KLi3In4Te8 [P-4] / ML-r2SCAN+rVV10 / average electron effective mass: 0.275 m0
cubic Mg$_6$TiO$_8$ [#225] / ML-r2SCAN / average electron effective mass: 4.0 m0
orthorhombic AgGd$_2$CuS$_4$ [#63] / ML-r2SCAN / average electron effective mass: 0.94 m0
triclinic Fr$_2$H$_2$Te [#2] / ML-r2SCAN+rVV10 / average electron effective mass: 0.47 m0
orthorhombic MnCoGeS$_2$O$_2$ [#19] / ML-r2SCAN+rVV10 / average electron effective mass: 4.8 m0
triclinic K$_2$ZrO$_2$(O$_2$) [#2] / ML-r2SCAN / average electron effective mass: 1.92 m0
tetragonal Ag$_4$IBr$_2$Cl [#121] / ML-r2SCAN+rVV10 / average electron effective mass: 0.255 m0
triclinic PdS$_6$Br$_2$ [#2] / ML-r2SCAN+rVV10 / average electron effective mass: 1.64 m0
hilgardite-type Ca$_2$B$_5$O$_9$Br / ML-r2SCAN / average electron effective mass: 0.62 m0
monoclinic As$_2$Se$_2$O$_9$ [#9] / ML-r2SCAN / average electron effective mass: 1.38 m0
monoclinic Rb$_4$Ce$_3$U$_3$Tl$_2$Te$_{12}$ [#9] / ML-r2SCAN+rVV10 / average electron effective mass: 11.4 m0
FrAgCu2Se2 [C2/m] / ML-r2SCAN+rVV10 / average electron effective mass: 0.45 m0
monoclinic NaBiSiO$_5$ [#15] / ML-r2SCAN / average electron effective mass: 0.55 m0
rhombohedral LiTl$_2$NpBr$_6$ [#146] / ML-r2SCAN+U / average electron effective mass: 18.6 m0
AgVO(PO4) [Pna21] / ML-r2SCAN+U / average electron effective mass: 5.5 m0
monoclinic BeMnPtO$_5$ [#15] / ML-r2SCAN+U / average electron effective mass: 1.33 m0